# Surrogate-model predictions for real and hypothetical materials (not first-principles results)

Q: What does ML-r2SCAN+rVV10 give for Dy3Pd2In3 (#189)?
A: The shear modulus is 36.5 GPa.

Q: What does ML-r2SCAN with HSE06 band edges give for the interface between ScZn12 and AlGaN2 (0001) (remark: this method failed a lab check)?
A: The electron injection barrier is 1.83 eV.

Task: estimate the ML-r2SCAN+rVV10 result for cubic TbHg (110) on tetragonal MgF2 (110) (remark: this method failed a lab check).
Answer: work of separation (WoS) 0.87 J m-2

Q: What does ML-r2SCAN+rVV10 give for trigonal MgCl2 (0001) on trigonal ZrSe2 (0001) (remark: this method failed a lab check)?
A: The work of separation (WoS) is 0.20 J m-2.

Q: What does ML-r2SCAN give for amorphous 81B2O3·19Al2O3 (remark: a learned potential made the glass)?
A: The static relative permittivity is 4.00.

Q: What does ML-r2SCAN give for LaRh2 (Cm)?
A: The electrical resistivity at 300 K is 58 uOhm cm.

Q: What does ML-r2SCAN give for the interface between TiRe and Si (111)?
A: The areal energy density of the interface is 0.26 J m-2.

Q: What does ML-r2SCAN+rVV10 give for C8H4N2 (#6)?
A: The me* is 2.9 m_e.